{"compound": "Na2ZnSnTe4", "space_group": "I-42m", "method": "ML-r2SCAN", "formation energy [eV per atom]": -0.63}